Predictions of a model fitted to DFT for real and hypothetical materials (not calculations):

ZrSiO4 in I41/amd, C on O's site; ML-PBE0 (remark: further charges may be stable); transition level above valence band (0/-1) 3.80 eV
In0.875Al0.125As0.0625P0.9375/In0.75Ga0.25As0.3125P0.6875 heterostructure grown on In0.375Al0.625As(001); ML-HSE06 + SOC (remark: this method failed a lab check); hole barrier from the first layer into the second -0.20 eV
triclinic Ca10Mg5Mo2W3N20 in P-1; ML-HSE06 hybrid DFT; electronic permittivity 5.12
glassy aluminum silicon oxynitride (Al0.75Si0.25O1.103N0.348); ML-HSE06 hybrid DFT (remark: a learned potential made the glass); estimated gap with tail states 4.30 eV